# Neural-network predictions for possibly hypothetical materials (not calculations)

Q: What does ML-r2SCAN+rVV10 give for ZrSi2 (010) (Cmcm) with a BN (100) (F-43m) overlayer (remark: this method failed a lab check)?
A: The W_sep is 4.2 J/m2.

Task: estimate the ML-r2SCAN+rVV10 result for Si (111) (Fd-3m) with a PtCoO2 (0001) (R-3m) overlayer (remark: this method failed a lab check).
Answer: W_sep 5.5 J/m2

Task: estimate the ML-r2SCAN+rVV10 result for Fm-3m CaF2(110) on P42/mnm CrO2(100) (remark: this method failed a lab check).
Answer: W_sep 0.6 J/m2

Q: What does ML-r2SCAN+rVV10 give for YScO3 (100) (Pnma) with an Au (100) (Fm-3m) overlayer (remark: this method failed a lab check)?
A: The W_sep is 1.1 J/m2.

Q: What does ML-r2SCAN+rVV10 give for Si2N2O (010) (Cmc21) with a CaSnO3 (0001) (R-3) overlayer (remark: this method failed a lab check)?
A: The W_sep is 1.6 J/m2.

Task: estimate the ML-r2SCAN+rVV10 result for AgGaTe2 (110) (I-42d) with a HfO2 (100) (Pca21) overlayer (remark: this method failed a lab check).
Answer: W_sep 0.5 J/m2

Task: estimate the ML-r2SCAN+rVV10 result for AlInAs2 (100) (P-4m2) [zincblende (110)] with a GaP (110) (F-43m) overlayer (remark: this method failed a lab check).
Answer: W_sep 1.5 J/m2

Task: estimate the ML-r2SCAN+rVV10 result for CsPbBr3 (010) (Pnma) with a Th3N4 (0001) (R-3m) overlayer (remark: this method failed a lab check).
Answer: W_sep 0.7 J/m2

Task: estimate the ML-r2SCAN+rVV10 result for Cmcm Pd3S(110) on R-3m RbErO2(0001) (remark: this method failed a lab check).
Answer: W_sep 0.6 J/m2

Task: estimate the ML-r2SCAN+rVV10 result for Cu (111) (Fm-3m) with a Mo3Ga (100) (Pm-3n) overlayer, fit 2 (remark: this method failed a lab check).
Answer: W_sep 3.6 J/m2

Task: estimate the ML-r2SCAN+rVV10 result for Al2O3 (0001) (R-3c) with a Mo2N (100) (I41/amd) overlayer (remark: this method failed a lab check).
Answer: W_sep 1.6 J/m2

Task: estimate the ML-r2SCAN+rVV10 result for Ca4P2O (001) (I4/mmm) with a MoO3 (100) (Pnma) overlayer (remark: this method failed a lab check).
Answer: W_sep 1.1 J/m2